# Surrogate-model predictions for known or invented materials

formula  theory  remark  band offset CBM(MgS₀.₅Se₀.₃₇₅Te₀.₁₂₅) − CBM(Ge) [eV]
Ge/MgS₀.₅Se₀.₃₇₅Te₀.₁₂₅ heterostructure, pseudomorphic on MgS(001)  ML-HSE06 + SOC  this method failed a lab check  0.34